Machine-learning estimates for possibly hypothetical materials.

ML-hybrid DFT (HSE06) run on triclinic Mg7CuCr8O16 (P-1) finished: lead of parallel spins over the best other order = -117 meV per magnetic atom
ML-DFT (r2SCAN) run on Ca5Mn7Fe7Ag3Ge7 (Pm) finished: lead of parallel spins over the best other order = -50 meV per magnetic atom